Estimated by a model fitted to DFT

At the estimated r²SCAN+rVV10 level, cubic perovskite-structured KTaO3(110) with an Os(0001) overlayer (remark: this method failed a lab check: a work of adhesion's change between two substrates) shows a work of separation of 1 J/m². At the estimated r²SCAN+rVV10 level, Fm-3m La(100) on C2/m TaSb2(10-1) shows a work of separation of 2.49 J/m². At the estimated r²SCAN+rVV10 level, R-3m Pt3Te4(0001) on P63/mmc Ti2AlC(0001) shows a work of separation of 2.73 J/m². At the estimated r²SCAN+rVV10 level, AlF3(10-11) with a V2AlC(0001) overlayer (remark: this method failed a lab check: work of separation) shows a work of separation of 1.53 J/m². At the estimated r²SCAN+rVV10 level, Sr-terminated orthorhombic perovskite-structured SrHfO3(010) with a RuAl(110) overlayer (remark: this method failed a lab check: a work of adhesion's change between two substrates) shows a work of separation of 0.95 J/m². At the estimated r²SCAN+rVV10 level, MnPd(110) with a ThTe(110) overlayer shows a work of separation of 2.49 J/m². According to estimated r²SCAN+rVV10, R-3c LaAlO3(10-14) on Pca21 ZrO2(110) has a work of separation of 2.49 J/m². At the estimated r²SCAN+rVV10 level, tetragonal MoO2(001) with a Zr2Si(001) overlayer shows a work of separation of 4.35 J/m².